Learned estimates of DFT results for known or invented materials

| crystal | space group | theory | G [GPa] |
|---|---|---|---|
| Ba2AlBiSb | P4/nmm, no. 129 | ML-r²SCAN | 14.3 |
| Gd15Bi16ScO48 | R3 | ML-r²SCAN | 33.9 |
| Ti4GaSiC7S8 | Cm, no. 8 | ML-r²SCAN | 34.9 |
| ordered Ba0.75Sr0.75Ca1.5AsN | P6_3/mmc, no. 194 | ML-r2SCAN+rVV10 | 36.6 |
| Ca3La8MgS8F16 | I4/mmm, no. 139 | ML-r²SCAN | 47.5 |
| BaMg3Cr8F48 | P-1 | ML-r2SCAN+U+rVV10 | 15.6 |
| Ba2Mn2As2O | C2/m, no. 12 | ML-r²SCAN | 32.5 |
| PbLaBi3Si3O13 | P6_3, no. 173 | ML-r²SCAN | 42.9 |
| TiZn2 | R-3m, no. 166 | ML-r²SCAN | 73 |
| Na7NCl12 | R-3 | ML-r2SCAN+rVV10 | 8.0 |
| Sr2RuPt3Sn4 | P-3, no. 147 | ML-r²SCAN | 29.8 |
| MgCr2SiAg2Se2S5 | P-1, no. 2 | ML-r²SCAN | 23.8 |